Machine-learning estimates for materials that may not exist (not simulated directly).

1. Cu2CdSiSeTe3 (P-1), Ni on Cu's site: ML-DD-RSH-CAM (remark: further charges may be stable) donor level (+/0) above E_v 0.97 eV
2. Tc (Fm-3m), dilute Y solute: ML-DFT-r2SCAN solution enthalpy referenced to the pure solute element 1.30 eV